Machine-learning estimates for known or invented materials (not first-principles results).

When Cs$_{2}$CeUO$_{6}$ (Fm$\bar{3}$m) is calculated with ML-r2SCAN + spin-orbit coupling, the spin-splitting parameter α of the valence band is 0.0000 eV Å.